Surrogate-model predictions

ML-estimated hybrid DFT (HSE06) gives the copper–sodium complex (CuGa–NaGa) in gallium(III) arsenide a binding energy (positive if they attract) (Fermi level at mid-gap) of -0.37 eV.

ML-estimated hybrid DFT (HSE06) predicts that the manganese–oxygen complex (Mn(Zr)–O(i)) in monoclinic HZO (#7) (an ordered alloy) has a binding energy (positive if they attract) (Fermi level at mid-gap) of 0.23 eV.

ML-hybrid DFT (HSE06) gives the iron–lutetium complex (FeSi–LuSi) in α-quartz silicon dioxide (#154) a binding energy (positive if they attract) (Fe_Si(+1) + Lu_Si(+1) → Fe_Si–Lu_Si(+2)) of 0.34 eV.

ML-predicted hybrid DFT (HSE06) gives the aluminum–indium complex (Al(In)–In(i)) in indium(III) phosphide (remark: shallow levels aren't counted) a transition level below conduction band (+3/+1) of 0.74 eV.

estimated DFT (r2SCAN) gives Mg migration by the interstitial mechanism in Al2O3 (C2/m) (θ-phase, charge 0) a migration barrier of 0.59 eV.

estimated hybrid DFT (HSE06) gives the cadmium–sodium complex (Cd(Si)–Na(i)) in 4H-silicon carbide a binding energy (positive if they attract) (between neutral defects) of 3.36 eV.

ML-hybrid DFT (HSE06) gives chromium interstitial migration in ordered zinc-blende GeSi (q = +2) a migration barrier of 0.79 eV.

ML-estimated hybrid DFT (HSE06) gives the iron–tungsten complex (FeSc–WSc) in cubic scandia a binding energy (positive if they attract) (Fe_Sc(-1) + W_Sc(-1) → Fe_Sc–W_Sc(-2)) of 0.47 eV.

ML-hybrid DFT (HSE06) predicts that the sulfur–zinc complex (SSe–ZnW) in 2H-tungsten diselenide has a binding energy (positive if they attract) (between neutral defects) of 0.34 eV.

estimated DFT (r2SCAN) predicts that hydrogen interstitial migration in zinc-blende boron arsenide (q = +1) has a migration barrier of 0.74 eV.

estimated hybrid DFT (HSE06) predicts that F on O's site next to Te on O's site in rutile GeO2 (P42/mnm) has a binding energy (positive if they attract) (Fermi level at mid-gap) of 0.42 eV.

ML-estimated hybrid DFT (HSE06) gives the magnesium–copper complex (Mg(Sn)–Cu(i)) in romarchite (stannous oxide) a binding energy (positive if they attract) (between neutral defects) of 0.53 eV.